These calculated values have been blurred a little, so none is exact

HfSiO4 [I41/amd], vacancy of O next to a vacancy of Si by approximate HSE06 hybrid DFT (remark: the host may rearrange around v_O–v_Si(+1); v_O–v_Si can rearrange into a lower defect; v_Si can rearrange into a lower defect) => association energy (isolated defects minus complex) for (v(O)-v(Si)) (q = +1) formed from v(O) (q = +2) + v(Si) (q = -1) 4.46 eV
4H-silicon carbide, complex formed by C on the Si site and substitutional Sc on the Si site by approximate HSE06 hybrid DFT => association energy (isolated defects minus complex) for (C(Si)-Sc(Si)) (q = -1) formed from C(Si) (q = 0) + Sc(Si) (q = -1) -0.16 eV
α-alumina [R-3c, no. 167], complex formed by substitutional Y on the Al site and a missing O atom by approximate HSE06 hybrid DFT => association energy (isolated defects minus complex) for n-type limit, E_F = E_c 2.14 eV
monoclinic hafnium oxide, complex formed by substitutional C on the O site and substitutional Ca on the Hf site by approximate HSE06 hybrid DFT (remark: the host may rearrange around C_O–Ca_Hf(+1)) => association energy (isolated defects minus complex) for (C(O)-Ca(Hf)) (q = +1) formed from C(O) (q = +3) + Ca(Hf) (q = -2) 2.16 eV
zinc-blende CdTe [F-43m], As on Te's site next to As on Te's site by approximate HSE06 hybrid DFT (remark: a lower state of As_Te–As_Te(+1) may be missing; the host may rearrange around As_Te(+1)) => association energy (isolated defects minus complex) for (As(Te)-As(Te)) (q = +1) formed from As(Te) (q = 0) + As(Te) (q = +1) 1.07 eV
silicon, complex formed by substitutional Ga and interstitial Fe by approximate HSE06 hybrid DFT => association energy (isolated defects minus complex) for n-type limit, E_F = E_c 0.2 eV
carbon [Fd-3m, no. 227], complex formed by substitutional Al and substitutional N by approximate HSE06 hybrid DFT => association energy (isolated defects minus complex) for (Al(C)-N(C)) (q = -1) formed from Al(C) (q = -1) + N(C) (q = 0) 1.77 eV
A-lanthanum oxide, complex formed by substitutional Hf on the La site and substitutional Y on the La site by approximate HSE06 hybrid DFT => association energy (isolated defects minus complex) for (Hf(La)-Y(La)) (q = +1) formed from Hf(La) (q = +1) + Y(La) (q = 0) -0.04 eV
aluminum nitride, complex formed by substitutional Li on the Al site and substitutional Li on the Al site by approximate HSE06 hybrid DFT (remark: the host may rearrange around Li_Al–Li_Al(0); Li_Al–Li_Al can rearrange into a lower defect) => association energy (isolated defects minus complex) for (Li(Al)-Li(Al)) (q = 0) formed from Li(Al) (q = 0) + Li(Al) (q = 0) 0.78 eV
cubic boron arsenide, complex formed by a missing As atom and interstitial H by approximate HSE06 hybrid DFT (remark: v_As–H_i(-1) can rearrange into a lower defect; v_As–H_i can rearrange into a lower defect; v_As(0) can rearrange into a lower defect) => association energy (isolated defects minus complex) for (v(As)-H(i)) (q = -1) formed from v(As) (q = 0) + H(i) (q = -1) 3.81 eV
diamond-cubic Ge [Fd-3m], vacancy of Ge next to interstitial O by approximate HSE06 hybrid DFT => association energy (isolated defects minus complex) for (v(Ge)-O(i)) (q = 0) formed from v(Ge) (q = 0) + O(i) (q = 0) 1.85 eV
β-gallium oxide [C2/m, no. 12], complex formed by substitutional Ti on the Ga site and a missing Ga atom by approximate HSE06 hybrid DFT (remark: v_Ga can rearrange into a lower defect) => association energy (isolated defects minus complex) for neutral defects 2.86 eV
IGZO [P2/m, no. 10], complex formed by substitutional Li on the Zn site and a missing In atom, alloy with ordered site occupancy by approximate HSE06 hybrid DFT (remark: the host may rearrange around Li_Zn–v_In(-1); Li_Zn–v_In can rearrange into a lower defect; the host may rearrange around v_In(0)) => association energy (isolated defects minus complex) for (Li(Zn)-v(In)) (q = -1) formed from Li(Zn) (q = -1) + v(In) (q = 0) 0.46 eV
rhombohedral LaAlO3 [R-3c], Mg on Al's site next to a vacancy of O by approximate HSE06 hybrid DFT => association energy (isolated defects minus complex) for (Mg(Al)-v(O)) (q = +1) formed from Mg(Al) (q = -1) + v(O) (q = +2) -0.06 eV
bixbyite scandium oxide, complex formed by substitutional Al on the Sc site and substitutional N on the O site by approximate HSE06 hybrid DFT (remark: Al_Sc–N_O(+5) can rearrange into a lower defect; the host may rearrange around Al_Sc–N_O(+5)) => association energy (isolated defects minus complex) for (Al(Sc)-N(O)) (q = +5) formed from Al(Sc) (q = +1) + N(O) (q = +4) 0.45 eV
zircon (ZrSiO4), complex formed by substitutional N on the O site and substitutional P on the Si site by approximate HSE06 hybrid DFT (remark: some electrons of P_Si(-3) may be the host's own) => association energy (isolated defects minus complex) for Fermi level at the host's own trapped electron's level 0.27 eV
beta-silicon nitride, complex formed by a missing Si atom and interstitial H by approximate HSE06 hybrid DFT (remark: v_Si(-4) may not be converged; v_Si can rearrange into a lower defect) => association energy (isolated defects minus complex) for (v(Si)-H(i)) (q = -3) formed from v(Si) (q = -4) + H(i) (q = +1) 4.84 eV
zinc-blende SiGe, complex formed by substitutional As on the Si site and a missing Si atom, alloy with ordered site occupancy by approximate HSE06 hybrid DFT (remark: As_Si–v_Si(-1) can rearrange into a lower defect) => association energy (isolated defects minus complex) for E_F = E_v + E_g/2 0.43 eV
gallium antimonide, complex formed by substitutional Be on the Ga site and interstitial H by approximate HSE06 hybrid DFT => association energy (isolated defects minus complex) for neutral defects 1.29 eV
zinc oxide, complex formed by substitutional Cu on the Zn site and substitutional S on the O site by approximate HSE06 hybrid DFT (remark: Cu_Zn–S_O can rearrange into a lower defect) => association energy (isolated defects minus complex) for neutral defects 0.56 eV
zinc telluride, complex formed by substitutional P on the Te site and a missing Zn atom by approximate HSE06 hybrid DFT (remark: the host may rearrange around P_Te–v_Zn(+1); P_Te–v_Zn can rearrange into a lower defect) => association energy (isolated defects minus complex) for (P(Te)-v(Zn)) (q = +1) formed from P(Te) (q = -1) + v(Zn) (q = 0) + 2 h⁺ 1.08 eV
cubic Y2O3 [Ia-3], Si on Y's site next to a vacancy of Y by approximate HSE06 hybrid DFT => association energy (isolated defects minus complex) for (Si(Y)-v(Y)) (q = -2) formed from Si(Y) (q = +1) + v(Y) (q = -3) 1.6 eV
gallium nitride, complex formed by substitutional Si on the Ga site and interstitial F by approximate HSE06 hybrid DFT (remark: Si_Ga–F_i(+2) can rearrange into a lower defect; F_i can rearrange into a lower defect) => association energy (isolated defects minus complex) for (Si(Ga)-F(i)) (q = +2) formed from Si(Ga) (q = +1) + F(i) (q = +1) -0.2 eV
HfZrO4 [Pc], Al on Zr's site next to Sc on Hf's site, an ordered alloy by approximate HSE06 hybrid DFT (remark: the host may rearrange around Al_Zr–Sc_Hf(0); Al_Zr–Sc_Hf can rearrange into a lower defect) => association energy (isolated defects minus complex) for (Al(Zr)-Sc(Hf)) (q = 0) formed from Al(Zr) (q = 0) + Sc(Hf) (q = 0) 1.39 eV